Estimates for ideal, clean interfaces

According to ML-estimated r2SCAN+rVV10, an orthorhombic Hf3AlN(001)/fcc Pt(110) junction has a work per unit area to separate the interface into two free surfaces of 5.8 J/m2. According to ML-estimated r2SCAN+rVV10, a cubic ScAl3(100)/monoclinic As2S3(010) junction (remark: this method failed a lab check: work of separation) has a work per unit area to separate the interface into two free surfaces of 1.6 J/m2. At the ML-estimated r2SCAN+rVV10 level, P63/mcm Ta5N6(10-10) on R-3m PdCoO2(0001) shows a work per unit area to separate the interface into two free surfaces of 4.9 J/m2. According to ML-estimated r2SCAN+rVV10, a β-W(100)/hexagonal LaGa2(0001) junction has a work per unit area to separate the interface into two free surfaces of 4 J/m2. At the ML-estimated r2SCAN+rVV10 level, a L12 Ni3Si(100)/D03 LaMg3(100) junction shows a work per unit area to separate the interface into two free surfaces of 3.2 J/m2. At the ML-estimated r2SCAN+rVV10 level, a cubic RuAl(110)/cubic Rb2Te(110) junction (remark: this method failed a lab check: work of separation) shows a work per unit area to separate the interface into two free surfaces of 0.9 J/m2. At the ML-estimated r2SCAN+rVV10 level, a tetragonal FeNi(101)/hexagonal MoS2(0001) junction (remark: this method failed a lab check: work of separation) shows a work per unit area to separate the interface into two free surfaces of 1.3 J/m2. According to ML-estimated r2SCAN+rVV10, a L12 CuAu3(100)/bcc Ta(110) junction has a work per unit area to separate the interface into two free surfaces of 4.5 J/m2. At the ML-estimated r2SCAN+rVV10 level, a cubic BaZrO3(100)/α-Nd2S3(101) junction shows a work per unit area to separate the interface into two free surfaces of 1.3 J/m2. According to ML-estimated r2SCAN+rVV10, CoAl(110) on Pd2Si(0001) (Fe2P structure) (remark: this method has passed no lab check, and failed one on pairs that react) has a reversible work per unit area to separate the interface into two free surfaces of 3.3 J/m2. According to ML-estimated r2SCAN+rVV10, a cubic TiN(100)/rhombohedral AgInO2(01-12) junction (remark: this method failed a lab check: work of separation) has a work per unit area to separate the interface into two free surfaces of 1.5 J/m2. According to ML-estimated r2SCAN+rVV10, a monoclinic NdS2(100)/rhombohedral Ba2NF(10-14) junction has a work per unit area to separate the interface into two free surfaces of 1.1 J/m2. According to ML-estimated r2SCAN+rVV10, P42/mnm TiO2(110) on Pnma YCuS2(100) has a work per unit area to separate the interface into two free surfaces of 1.4 J/m2. According to ML-estimated r2SCAN+rVV10, Fm-3m CaSe(100) on Pca21 PtGeSe(010) has a work per unit area to separate the interface into two free surfaces of 0.7 J/m2. At the ML-estimated r2SCAN+rVV10 level, an orthorhombic V3B4(110)/bcc V(100) junction shows a work per unit area to separate the interface into two free surfaces of 5.1 J/m2. According to ML-estimated r2SCAN+rVV10, a rhombohedral Sb2Te3(0001)/monoclinic AlNbO4(20-1) junction has a work per unit area to separate the interface into two free surfaces of 0.2 J/m2. At the ML-estimated r2SCAN+rVV10 level, the CuAu(101)/Mo-terminated MoB2(0001) interface (remark: this method has passed no lab check, and failed one on pairs that react) shows a reversible work per unit area to separate the interface into two free surfaces of 3.7 J/m2. At the ML-estimated r2SCAN+rVV10 level, Ir(001) on S-ended Ti2SC(0001) (211 MAX structure) (remark: this method has passed no lab check, and failed one on pairs that react) shows a reversible work per unit area to separate the interface into two free surfaces of 2.7 J/m2. At the ML-estimated r2SCAN+rVV10 level, the Ir(001)/TaN-terminated Ta2N(10−11) interface (remark: this method has passed no lab check, and failed one on pairs that react) shows a reversible work per unit area to separate the interface into two free surfaces of 4.3 J/m2. According to ML-estimated r2SCAN+rVV10, a CsCl-type ThTe(110)/rhombohedral TiNb3O6(10-11) junction (remark: this method failed a lab check: work of separation) has a work per unit area to separate the interface into two free surfaces of 1.9 J/m2. At the ML-estimated r2SCAN+rVV10 level, Pm-3m Pd3Sn(100) on I4/mmm Gd2BiO2(001) shows a work per unit area to separate the interface into two free surfaces of 3.5 J/m2. At the ML-estimated r2SCAN+rVV10 level, a monoclinic CuNbO3(110)/tetragonal La2O2Te(101) junction shows a work per unit area to separate the interface into two free surfaces of 0.9 J/m2. At the ML-estimated r2SCAN+rVV10 level, a cubic BaSnO3(100)/hexagonal SrCuAs(10-10) junction shows a work per unit area to separate the interface into two free surfaces of 1.6 J/m2. According to ML-estimated r2SCAN+rVV10, Fm-3m LaSe(100) on P63/mmc NiSb(10-11) has a work per unit area to separate the interface into two free surfaces of 1.9 J/m2. At the ML-estimated r2SCAN+rVV10 level, a hcp Lu(0001)/trigonal BaMg2Sb2(0001) junction (remark: this method failed a lab check: work of separation) shows a work per unit area to separate the interface into two free surfaces of 1.6 J/m2. At the ML-estimated r2SCAN+rVV10 level, P63/mcm Sc5Si3(0001) on F-43m ZnS(111)B (remark: this method failed a lab check: work of separation) shows a work per unit area to separate the interface into two free surfaces of 2.3 J/m2. At the ML-estimated r2SCAN+rVV10 level, an orthorhombic Nb2B3(010)/cubic ZnS(110) junction (remark: this method failed a lab check: work of separation) shows a work per unit area to separate the interface into two free surfaces of 2.2 J/m2. According to ML-estimated r2SCAN+rVV10, a scheelite-type HfGeO4(001)/rhombohedral Tl2O(0001) junction has a work per unit area to separate the interface into two free surfaces of 0.3 J/m2. According to ML-estimated r2SCAN+rVV10, a tetragonal InGaP2(100) [zincblende (110)]/orthorhombic CaTiO3(001) junction has a work per unit area to separate the interface into two free surfaces of 1.1 J/m2. At the ML-estimated r2SCAN+rVV10 level, a cubic ScSb(100)/monoclinic Ni3Sn4(001) junction shows a work per unit area to separate the interface into two free surfaces of 1.2 J/m2. According to ML-estimated r2SCAN+rVV10, an orthorhombic PtSi(011)/α-Ga(001) junction has a work per unit area to separate the interface into two free surfaces of 1.6 J/m2. According to ML-estimated r2SCAN+rVV10, a rhombohedral Sb(01-15)/tetragonal Ta2Ni(110) junction has a work per unit area to separate the interface into two free surfaces of 3.2 J/m2.